compound; theory; remark; ΔE_c (barrier for electrons) [eV]
SiGe–amorphous HfO2 interface; ML-r²SCAN with hybrid band edges, after melting in r²SCAN; this method failed a lab check; 2.0